Estimates, from a fitted model

Table. ML-estimated band-gap energy [eV].
Ba5.82Pb0.18Ho2Ti4O17: 3.43
KYO2: 6.05
SrGa2S3.96Se0.04: 3.89
Tl2SnTe3: 0.34
Na2Hg3Te4: 1.19
K0.75Rb0.25Na3S2: 2.94
Ge3TeO6: 3.68
Mn3Te4AsBr: 1.35
RbCaGaF6: 9.11
Sr2ZnO1.2S0.8Cu2Se2: 2.21
Nb0.1Ru0.9Se1.92: 0.84
Ce0.9La0.1O1.9: 3.22
Pb0.84Sr0.16S (No. 225): 1.08
NiCr1.95Sm0.05O4 (No. 227): 2.87
ZnGa2Te0.4S3.6: 3.20
HfMoO12P2Zn2: 3.37
Cs4Mn2Sb2S7: 2.27
K6La3AsO10: 4.21
Sr2CaSO6 (No. 225): 5.39
Ni2H2Se2S7: 1.37
Ga5Ge(CrS3)4: 1.85
AgNb(AsO4)2: 2.81
Tl2GeS3: 2.09
TmMgI5: 3.76
RbTe3GaCd: 1.74
Pb0.25Sr0.75WO4 (No. 14): 3.74
SmGeTe3: 0.74
cupric selenate (CuSeO4): 2.68
Ge0.58Te0.2Pb0.42Se0.8: 0.70
CsEu0.85Ca0.15Cl3: 3.06
Fe3Ag3Sb4Te12: 0.23
CsO6Ti0.72W1.28: 3.27